Estimates, from a fitted model

# ML-estimated room-temperature resistivity [μΩ cm]; ML-estimated energy of formation [eV/at.]
CeCoVO: 146 -1.53
Eu₂Ga₃Ni: 95 -0.59
Sb₂CuS₄ (No. 227): 353 -0.31
Zr₀.₇₅Hf₀.₂₅: 45.7 -0.06
Ga₂Mo₂N: 66 -0.35
Rb₀.₉Fe₀.₁: 34.7 0.10
Ta₁.₀₇Ti₁.₉₃Al₀.₈₁C₂ (No. 194): 47.8 -0.82
As₂Rh₅: 91 -0.40